compound  space group  method  ε2^inter(1 eV)
NiOsLa₂C  P4/mmm  ML-r2SCAN  25.8
AuPt₁₈PdAl₄  P4/mmm  ML-r2SCAN  48.5
GaAgBa₂N  P2₁/m  ML-r2SCAN+rVV10  14.8
SiPtIn₂  P4/mmm  ML-r2SCAN  25.5
IrGa₂Al₂₈Sc₈Ca₂₁  I4₁md  ML-r2SCAN  36.5
Au₂ZnPd₈  C2/m  ML-r2SCAN  45.1
TiNi4  I4/m  ML-r2SCAN  47.3
AgLa₂ScAs₂  P3̄m1  ML-r2SCAN  17.1
AuYb  Cmcm  ML-r2SCAN  42.1
Zn₂Ir₂La  I4/mmm  ML-r2SCAN  26.6
GaCuV₂  P4/mmm  ML-r2SCAN  19.6
Zn₃AuBa  Imma  ML-r2SCAN  34.9
Ga₆SrBa₂Si₆  Cmcm  ML-r2SCAN  13.9
Fr2RbAg2F7  I4/mmm  ML-r2SCAN  4.76
BiMg₃Sm  P4/nmm  ML-r2SCAN  31.9
Al7Fe3B8  P6/mmm  ML-r2SCAN  26.3
AlRh₅Si₂  Pbam  ML-r2SCAN  37.9
Pt₇SrBa₂B₂  R3̄m  ML-r2SCAN  40.6
Zr₂₄ThSi₅  Pm3̄m  ML-r2SCAN  52.1
AgThNb₂N  P4/mmm  ML-r2SCAN  29.9
Ga₂La₉Hf  Pmm2  ML-r2SCAN  58
SnNbW3  C2/m  ML-r2SCAN  38.1
Ca2Ag5Ge5  Pmmm  ML-r2SCAN  35.9
FeIrSe4  P2/m  ML-r2SCAN+rVV10  21.6
Ta4Mn3Co  P42/m  ML-r2SCAN  21.9
SrPdY2  R-3m  ML-r2SCAN  28.6
Ac8La3TlSb2Pt4  P2/m  ML-r2SCAN  28.4
GaPd₅Nb₆  Cmmm  ML-r2SCAN  47.3
LaCuRh  P-62m  ML-r2SCAN  34.6
Ag₃Ba₂Ge₅  Ibam  ML-r2SCAN  29.3
PtPd₃Y₂Ge₄  P4̄m2  ML-r2SCAN  26.3
Zn₃MoBa  Imma  ML-r2SCAN  22.9